Properties predicted by machine learning for real and hypothetical materials (not calculations):

crystal & space group & method & direct absorption coefficient at 589 nm [per μm] \\
\hline
WLaEu$_2$O$_6$ & P2$_1$/c & ML-r2SCAN+U shifted to the HSE06 gap & 11.0 \\
GaSbS$_3$ & Pnma & ML-r2SCAN+rVV10 shifted to the HSE06 gap & 0.0 \\
Zn$_3$P$_2$ & P4$_2$/nmc & ML-r2SCAN shifted to the HSE06 gap & 1.6 \\
double perovskite Ca$_2$NaIO$_6$ & - & ML-r2SCAN shifted to the HSE06 gap & 0.0 \\
BaNpS4 & Cm & ML-r2SCAN+rVV10 shifted to the HSE06 gap & 12.1 \\
PdZrF6 & Fm-3m & ML-r2SCAN shifted to the HSE06 gap & 0.0 \\
Rb5TlSe4 & Pmmn & ML-r2SCAN+rVV10 shifted to the HSE06 gap & 0.2 \\
C13H11ClZnN3 & Cmc21 & ML-r2SCAN+rVV10 shifted to the HSE06 gap & 0.0 \\
Al$_2$NiO$_4$ & Pnma & ML-r2SCAN+U shifted to the HSE06 gap & 0.0 \\
MgCaRaAs$_2$ & Cmc2$_1$ & ML-r2SCAN+rVV10 shifted to the HSE06 gap & 2.9 \\
CuCs$_2$Cl$_7$ & I4/mmm & ML-r2SCAN+rVV10 shifted to the HSE06 gap & 30.3 \\
Bi$_2$SiTe$_4$ & R$\bar{3}$m & ML-r2SCAN+rVV10 shifted to the HSE06 gap & 86.1 \\
NaTl$_2$SrB$_3$O$_9$ & R3 & ML-r2SCAN shifted to the HSE06 gap & 0.0 \\
Ca2TeC2SN2F2 & Pnma & ML-r2SCAN+rVV10 shifted to the HSE06 gap & 0.0 \\
UScO$_3$ & Pnma & ML-r2SCAN shifted to the HSE06 gap & 7.1 \\
GdSiBO$_5$ & P3$_1$ & ML-r2SCAN+U shifted to the HSE06 gap & 0.0 \\
Cd$_4$Mg$_4$Se$_3$S$_5$ & P$\bar{4}$m2 & ML-r2SCAN shifted to the HSE06 gap & 0.0 \\
AgSmS$_2$ & P4$_3$2$_1$2 & ML-r2SCAN shifted to the HSE06 gap & 0.0 \\
TiPbO$_4$ & I4$_1$md & ML-r2SCAN shifted to the HSE06 gap & 0.0 \\
Cu$_2$P$_7$ & C2/m & ML-r2SCAN shifted to the HSE06 gap & 4.8 \\
Li$_{18}$Ge$_6$Te$_7$S$_{14}$ & I4$_1$22 & ML-r2SCAN+rVV10 shifted to the HSE06 gap & 0.0 \\
InSeF & Pnnm & ML-r2SCAN+rVV10 shifted to the HSE06 gap & 0.0 \\
AcLiI$_4$ & P2/m & ML-r2SCAN+U+rVV10 shifted to the HSE06 gap & 0.0 \\
AlBiO4 & Cmmm & ML-r2SCAN shifted to the HSE06 gap & 0.5 \\